Rough figures, taken from calculations and perturbed at random.

Using approximate DFT-r2SCAN, we find that the migration barrier for 3D diffusion for F interstitial migration in corundum aluminum(III) oxide (R-3c, 1- charge state) is about 2.69 eV.
What does approximate DFT-HSE06 give for the E_c − ε(+1/0) of Ga-site Mn paired with Ga-site Zn in gallium mononitride (GaN)? about 2.28 eV.
For HfS3/WSSe bilayer, the conduction band offset ΔE_c (positive if lower in WSSe) at the approximate r2SCAN+rVV10 with HSE06 band edges level of theory is -0.96 eV.
The approximate DFT-r2SCAN result for the binding energy E_b (energy released on pairing) for V_B^× + V_N^•• ⇌ (V_B-V_N)^•• of a boron–nitrogen divacancy in c-boron nitride (remark: v_N can rearrange into a lower defect) is 2.66 eV.
Density functional theory with approximate DFT-HSE06 puts the E_c − ε(+1/0) for C on N's site next to Ti on Si's site in β-Si3N4 (P63/m) at 3.61 eV.
For GaAs0.625P0.375/GaAs on AlAs(110), the approximate HSE06 + spin-orbit coupling valence band offset ΔE_v (positive if lower in GaAs) is about 0.23 eV.
